Surrogate-model predictions

rock-salt MgO, interstitially diffusing P in charge state +5 by ML-r2SCAN -> diffusion barrier 3.33 eV
ZnS, Hf atom at an interstitial site with charge +2, zinc-blende by surrogate r2SCAN -> rate-limiting migration barrier 1.29 eV
HfO2 [P21/c], vanadium migration by the interstitial mechanism, monoclinic, charge +5 by ML-estimated HSE06 -> migration barrier 2.2 eV
TiO2, mobile interstitial F [-1], anatase by surrogate HSE06 -> migration energy 0.55 eV
3C-SiC, Zn on C moving with a neighbouring V_C carrying total charge -4 by ML-predicted HSE06 -> migration barrier 4.82 eV
Al2O3 [R-3c], Ge migration by the interstitial mechanism, corundum, charge +2 by ML-r2SCAN -> long-range migration barrier 2.48 eV
Hf0.5Zr0.5O2 in hafnia's polar orthorhombic form, with Hf and Zr in alternate (001) planes, Fe atom at an interstitial site [0] by estimated r2SCAN -> migration barrier 1.61 eV
ZrO2 [P42/nmc], Fe interstitial with charge +3, tetragonal by ML-estimated HSE06 -> kinetic barrier to long-range diffusion 2.19 eV
GaAs [F-43m], Pd in interstitial configuration with charge 0, zinc-blende by surrogate HSE06 -> rate-limiting migration barrier 0.29 eV
WSe2 [P63/mmc], Ti migration by the interstitial mechanism, bulk 2H, charge +2 by ML-estimated r2SCAN -> energy barrier for diffusion (excluding formation) 1.6 eV
Si3N4, +3 state of interstitial Sc, β-phase by ML-predicted HSE06 -> migration enthalpy 0.33 eV
ZnSe [F-43m], interstitial Hf, q = +4, zinc-blende by ML-predicted r2SCAN -> rate-limiting migration barrier 1.78 eV
rhombohedral LiTaO3, Co interstitial [0] by surrogate HSE06 -> migration energy 0.71 eV
ZnO [P63mc], migration of interstitial Fe, wurtzite, charge 0 by surrogate r2SCAN -> hopping barrier for long-range diffusion 0.66 eV
β-Ga2O3, Al_int(+1) by estimated HSE06 -> activation energy for migration 1.33 eV
wurtzite GaN, As on interstitial sites in charge state +5 by ML-r2SCAN -> migration barrier 2.1 eV
GeO2, interstitially diffusing Sb carrying total charge +5, α-quartz by estimated r2SCAN -> rate-limiting migration barrier 1.68 eV
C [Fd-3m], Hf_C bound to a nearest-neighbour C vacancy in the 0 charge state, diamond-cubic by estimated r2SCAN -> migration energy 9.19 eV
InP [F-43m], vacancy-assisted Mo on In sites (with V_In), q = 0, zinc-blende by estimated r2SCAN -> hopping barrier for long-range diffusion 2 eV
BAs [F-43m], mobile interstitial Si in the -2 charge state, zinc-blende by ML-predicted HSE06 -> migration enthalpy 1.53 eV
SnO, interstitial Mn atoms in charge state +2, tetragonal by ML-estimated r2SCAN -> long-range migration barrier 0.65 eV
SrTiO3 [I4/mcm], migration of interstitial molybdenum, tetragonal, charge +4 by ML-r2SCAN -> migration energy 2.45 eV
ZnTe [F-43m], interstitial Sn diffusion, zinc-blende, charge 0 by ML-r2SCAN -> migration barrier 0.74 eV
LaAlO3 [R-3c], +4 state of interstitial Si, rhombohedral by ML-HSE06 -> migration barrier 2.31 eV
fluorite CaF2, vacancy-mediated Mo_Ca (V_Ca partner) with charge -2 by surrogate HSE06 -> activation energy for migration 2.15 eV
rhombohedral YOF, diffusing Pd interstitials carrying total charge 0 by ML-r2SCAN -> diffusion barrier 1.18 eV
Si [Fd-3m], Si-site Pd with an adjacent Si vacancy carrying total charge +1, diamond-cubic by surrogate r2SCAN -> rate-limiting migration barrier 1.37 eV
Ag, Ag-site In with an adjacent Ag vacancy, fcc by ML-estimated r2SCAN -> diffusion barrier 0.66 eV
fcc Au, H_Au–V_Au pair by ML-r2SCAN -> activation energy for migration 0.3 eV
AlAs [F-43m], interstitial bromine diffusion, zinc-blende, charge +1 by ML-predicted r2SCAN -> migration enthalpy 1.36 eV
garnet Y3Al5O12, mobile interstitial Sn [0] by ML-predicted r2SCAN -> migration barrier 0.61 eV
BeO [P63mc], C migration by the vacancy mechanism, wurtzite, on O's site, paired with a vacancy of O, charge -2 by ML-predicted HSE06 -> migration barrier 5.24 eV